{"compound": "In0.875Ga0.125As/In0.75Al0.25P on InP(001)", "method": "ML-HSE06 + SOC", "predicted band gap E_g of In0.75Al0.25P [eV]": 1.76}
{"compound": "junction between Al0.75Ga0.25As and In0.5Ga0.5As, (001) orientation, at the in-plane lattice constant of GaAs", "method": "ML-HSE06 + SOC", "predicted band gap E_g of In0.5Ga0.5As [eV]": 0.77}
{"compound": "Ge0.9375Sn0.0625/Si on GaAs(110)", "method": "ML-HSE06 + SOC", "predicted band gap E_g of Si [eV]": 0.89}
{"compound": "junction between Zn0.5625Cd0.4375Se0.75Te0.25 and In0.0625Ga0.9375N, (001) orientation, at the in-plane lattice constant of InAs", "method": "ML-HSE06 + SOC", "predicted band gap E_g of In0.0625Ga0.9375N [eV]": 1.05}
{"compound": "Zn0.375Cd0.625Se/In0.125Al0.8125Ga0.0625P on GaAs(001)", "method": "ML-HSE06 + SOC", "predicted band gap E_g of In0.125Al0.8125Ga0.0625P [eV]": 1.98}
{"compound": "junction between GaAs0.25Sb0.75 and Hg0.4375Cd0.0625Mg0.5S0.4375Te0.5625, (001) orientation, at the in-plane lattice constant of InP", "method": "ML-HSE06 + SOC", "predicted band gap E_g of Hg0.4375Cd0.0625Mg0.5S0.4375Te0.5625 [eV]": 1.21}
{"compound": "junction between ZnS0.5Se0.5 and In0.4375Al0.125Ga0.4375As, (001) orientation, at the in-plane lattice constant of InP", "method": "ML-HSE06 + SOC", "predicted band gap E_g of In0.4375Al0.125Ga0.4375As [eV]": 0.87}
{"compound": "junction between In0.0625Al0.6875Ga0.25N and GaN, (0001) orientation, at the in-plane lattice constant of ZnO", "method": "ML-HSE06 + SOC", "predicted band gap E_g of GaN [eV]": 3.06}
{"compound": "junction between InAs0.8125Sb0.1875 and Al0.8125In0.1875Sb, (001) orientation, at the in-plane lattice constant of GaSb", "method": "ML-HSE06 + SOC", "predicted band gap E_g of Al0.8125In0.1875Sb [eV]": 1.30}
{"compound": "junction between In0.625Ga0.375P and In0.125Al0.875P0.5625Sb0.4375, (110) orientation, at the in-plane lattice constant of InP", "method": "ML-HSE06 + SOC", "predicted band gap E_g of In0.125Al0.875P0.5625Sb0.4375 [eV]": 1.46}
{"compound": "InP/GaAs0.6875Sb0.3125 on In0.875Al0.125As(001)", "method": "ML-HSE06 + SOC", "predicted band gap E_g of GaAs0.6875Sb0.3125 [eV]": 0.351}
{"compound": "junction between GaAs and Al0.8125Ga0.1875As0.6875P0.3125, (110) orientation, at the in-plane lattice constant of Ge", "method": "ML-HSE06 + SOC", "predicted band gap E_g of Al0.8125Ga0.1875As0.6875P0.3125 [eV]": 1.98}
{"compound": "In0.375Ga0.625Sb/GaAs0.75P0.25 on GaP(001)", "method": "ML-HSE06 + SOC", "predicted band gap E_g of GaAs0.75P0.25 [eV]": 1.66}
{"compound": "junction between GaAs0.125Sb0.875 and MgS0.1875Se0.8125, (001) orientation, at the in-plane lattice constant of InP", "method": "ML-HSE06 + SOC", "predicted band gap E_g of MgS0.1875Se0.8125 [eV]": 3.63}
{"compound": "junction between Al0.4375Ga0.5625As0.375P0.625 and Al0.75Ga0.25As, (001) orientation, at the in-plane lattice constant of GaAs", "method": "ML-HSE06 + SOC", "predicted band gap E_g of Al0.75Ga0.25As [eV]": 1.96}
{"compound": "junction between ZnS0.1875Te0.8125 and InAs0.3125P0.6875, (001) orientation, at the in-plane lattice constant of AlSb", "method": "ML-HSE06 + SOC", "predicted band gap E_g of InAs0.3125P0.6875 [eV]": 0.590}